compound & space group & functional & result \\
\hline
BaYAgSe2S & Cmc21, no. 36 & ML-r2SCAN+rVV10 & A_U 0.29 \\
Mg5Ag2Sn2 & C2/m, no. 12 & ML-r2SCAN & bare intraband plasma frequency ħω_p 4.8 eV \\